At the ML model of a dielectric-dependent hybrid + SOC level, BiGaO3/K0.5Ag0.5Ta0.5Nb0.5O3 on BiSc0.5In0.5O3(001) (remark: this method failed a lab check) shows a valence band offset Ev(BiGaO₃) − Ev(K₀.₅Ag₀.₅Ta₀.₅Nb₀.₅O₃) of 0.46 eV.
At the ML model of a dielectric-dependent hybrid + SOC level, an AgTaO₃/BiGaO₃ heterostructure, pseudomorphic on Ba₀.₅Ca₀.₅TiO₃(001) (remark: this method failed a lab check) shows a valence band offset Ev(AgTaO₃) − Ev(BiGaO₃) of -0.33 eV.
At the ML model of a dielectric-dependent hybrid + SOC level, a SrHfO₃/NaNbO₃ heterostructure, pseudomorphic on CaTiO₃(001) (remark: this method failed a lab check) shows a valence band offset Ev(SrHfO₃) − Ev(NaNbO₃) of -0.10 eV.
At the ML model of a dielectric-dependent hybrid + SOC level, a β-AlGaO₃/β-Al₁.₅Ga₀.₅O₃ heterostructure, pseudomorphic on β-Al₁.₂₅Ga₀.₇₅O₃(010) (remark: this method failed a lab check) shows a valence band offset Ev(β-AlGaO₃) − Ev(β-Al₁.₅Ga₀.₅O₃) of 0.14 eV.
According to an ML model of a dielectric-dependent hybrid + SOC, PbHf0.25Ti0.75O3/La0.5Bi0.5Al0.25Sc0.75O3 on La0.5Bi0.5Al0.25Sc0.75O3(001) (remark: this method failed a lab check) has a valence band offset Ev(PbHf₀.₂₅Ti₀.₇₅O₃) − Ev(La₀.₅Bi₀.₅Al₀.₂₅Sc₀.₇₅O₃) of 0.25 eV.
According to an ML model of a dielectric-dependent hybrid + SOC, β-Al0.75In0.5Ga0.75O3/β-In0.25Ga1.75O3 on β-Al1.25In0.25Ga0.5O3(001) (remark: this method failed a lab check) has a valence band offset Ev(β-Al₀.₇₅In₀.₅Ga₀.₇₅O₃) − Ev(β-In₀.₂₅Ga₁.₇₅O₃) of 0.11 eV.
At the ML model of a dielectric-dependent hybrid + SOC level, a BaTi₀.₅Ge₀.₅O₃/LaScO₃ heterostructure, pseudomorphic on K₀.₅Na₀.₅NbO₃(001) (remark: this method failed a lab check) shows a valence band offset Ev(BaTi₀.₅Ge₀.₅O₃) − Ev(LaScO₃) of -0.02 eV.
At the ML model of a dielectric-dependent hybrid + SOC level, a β-AlGaO₃/β-AlIn₀.₅Ga₀.₅O₃ heterostructure, pseudomorphic on β-Al₀.₅Ga₁.₅O₃(010) (remark: this method failed a lab check) shows a valence band offset Ev(β-AlGaO₃) − Ev(β-AlIn₀.₅Ga₀.₅O₃) of 0.00 eV.
At the ML model of a dielectric-dependent hybrid + SOC level, an Y₀.₅Bi₀.₅ScO₃/Ba₀.₅Pb₀.₅ZrO₃ heterostructure, pseudomorphic on BiScO₃(001) (remark: this method failed a lab check) shows a valence band offset Ev(Y₀.₅Bi₀.₅ScO₃) − Ev(Ba₀.₅Pb₀.₅ZrO₃) of 0.27 eV.
According to an ML model of a dielectric-dependent hybrid + SOC, KNbO3/PbSn0.5Ti0.5O3 on CaTiO3(001) (remark: this method failed a lab check) has a valence band offset Ev(KNbO₃) − Ev(PbSn₀.₅Ti₀.₅O₃) of -1.07 eV.
At the ML model of a dielectric-dependent hybrid + SOC level, PbSnO3/Y0.5Bi0.5Ga0.75Lu0.25O3 on PrScO3(001) (remark: this method failed a lab check) shows a valence band offset Ev(PbSnO₃) − Ev(Y₀.₅Bi₀.₅Ga₀.₇₅Lu₀.₂₅O₃) of -0.28 eV.
According to an ML model of a dielectric-dependent hybrid + SOC, a Sr₀.₅Pb₀.₅HfO₃/PbHfO₃ heterostructure, pseudomorphic on BaSn₀.₇₅Ge₀.₂₅O₃(001) (remark: this method failed a lab check) has a valence band offset Ev(Sr₀.₅Pb₀.₅HfO₃) − Ev(PbHfO₃) of 0.07 eV.
At the ML model of a dielectric-dependent hybrid + SOC level, a β-Al₁.₂₅In₀.₅Ga₀.₂₅O₃/β-Al₀.₇₅Ga₁.₂₅O₃ heterostructure, pseudomorphic on β-AlGaO₃(010) (remark: this method failed a lab check) shows a valence band offset Ev(β-Al₁.₂₅In₀.₅Ga₀.₂₅O₃) − Ev(β-Al₀.₇₅Ga₁.₂₅O₃) of -0.11 eV.
According to an ML model of a dielectric-dependent hybrid + SOC, β-Al0.75In0.25GaO3/β-Al1.5In0.25Ga0.25O3 on β-AlIn0.5Ga0.5O3(−201) (remark: this method failed a lab check) has a valence band offset Ev(β-Al₀.₇₅In₀.₂₅GaO₃) − Ev(β-Al₁.₅In₀.₂₅Ga₀.₂₅O₃) of 0.26 eV.
According to an ML model of a dielectric-dependent hybrid + SOC, a K₀.₅Na₀.₅NbO₃/BiLuO₃ heterostructure, pseudomorphic on KTa₀.₅Sb₀.₅O₃(001) (remark: this method failed a lab check) has a valence band offset Ev(K₀.₅Na₀.₅NbO₃) − Ev(BiLuO₃) of -0.96 eV.
At the ML model of a dielectric-dependent hybrid + SOC level, a Sr₀.₅Pb₀.₅Sn₀.₇₅Ti₀.₂₅O₃/K₀.₅Na₀.₅TaO₃ heterostructure, pseudomorphic on KTa₀.₅Sb₀.₅O₃(001) (remark: this method failed a lab check) shows a valence band offset Ev(Sr₀.₅Pb₀.₅Sn₀.₇₅Ti₀.₂₅O₃) − Ev(K₀.₅Na₀.₅TaO₃) of 0.80 eV.
According to an ML model of a dielectric-dependent hybrid + SOC, a PbZr₀.₂₅Ti₀.₇₅O₃/BaTiO₃ heterostructure, pseudomorphic on PbZr₀.₇₅Sn₀.₂₅O₃(001) (remark: this method failed a lab check) has a valence band offset Ev(PbZr₀.₂₅Ti₀.₇₅O₃) − Ev(BaTiO₃) of 0.57 eV.
At the ML model of a dielectric-dependent hybrid + SOC level, β-Al0.25In0.25Ga1.5O3/β-Al1.5Ga0.5O3 on β-Al0.25Ga1.75O3(−201) (remark: this method failed a lab check) shows a valence band offset Ev(β-Al₀.₂₅In₀.₂₅Ga₁.₅O₃) − Ev(β-Al₁.₅Ga₀.₅O₃) of 0.51 eV.
According to an ML model of a dielectric-dependent hybrid + SOC, a NaSbO₃/SrSn₀.₅Ti₀.₅O₃ heterostructure, pseudomorphic on LaAl₀.₇₅Ga₀.₂₅O₃(001) (remark: this method failed a lab check) has a valence band offset Ev(NaSbO₃) − Ev(SrSn₀.₅Ti₀.₅O₃) of -0.71 eV.
At the ML model of a dielectric-dependent hybrid + SOC level, β-Al0.75Ga1.25O3/β-Al0.75In0.5Ga0.75O3 on β-Al1.25In0.5Ga0.25O3(010) (remark: this method failed a lab check) shows a valence band offset Ev(β-Al₀.₇₅Ga₁.₂₅O₃) − Ev(β-Al₀.₇₅In₀.₅Ga₀.₇₅O₃) of 0.00 eV.
At the ML model of a dielectric-dependent hybrid + SOC level, an Y₀.₅Bi₀.₅ScO₃/KNbO₃ heterostructure, pseudomorphic on SrZr₀.₇₅Sn₀.₂₅O₃(001) (remark: this method failed a lab check) shows a valence band offset Ev(Y₀.₅Bi₀.₅ScO₃) − Ev(KNbO₃) of 0.39 eV.
According to an ML model of a dielectric-dependent hybrid + SOC, a SrHfO₃/LaLu₀.₇₅Y₀.₂₅O₃ heterostructure, pseudomorphic on BaSnO₃(001) (remark: this method failed a lab check) has a valence band offset Ev(SrHfO₃) − Ev(LaLu₀.₇₅Y₀.₂₅O₃) of -0.81 eV.
At the ML model of a dielectric-dependent hybrid + SOC level, a β-AlIn₀.₂₅Ga₀.₇₅O₃/β-Al₀.₅In₀.₅GaO₃ heterostructure, pseudomorphic on β-Ga₂O₃(001) (remark: this method failed a lab check) shows a valence band offset Ev(β-AlIn₀.₂₅Ga₀.₇₅O₃) − Ev(β-Al₀.₅In₀.₅GaO₃) of -0.36 eV.
According to an ML model of a dielectric-dependent hybrid + SOC, a β-AlGaO₃/β-Ga₂O₃ heterostructure, pseudomorphic on β-Al₀.₇₅Ga₁.₂₅O₃(010) (remark: this method failed a lab check) has a valence band offset Ev(β-AlGaO₃) − Ev(β-Ga₂O₃) of -0.01 eV.